Approximate values from a learned model (not calculations)

compound & symmetry & functional & result \\
\hline
Pd$_{6}$CuGa$_{2}$ & #136 & ML-r²SCAN & ε′(633 nm) -8 \\
Al$_{3}$In$_{5}$Te$_{13}$Se$_{2}$ & #19 & ML-r2SCAN+rVV10 shifted to the HSE06 gap & refractive index n (λ = 589 nm) 3.9 \\
YAu & #63 & ML-r²SCAN & ω$_{max}$ 163 cm-1 \\
VW & #227 & ML-r²SCAN & ε′(633 nm) 0 \\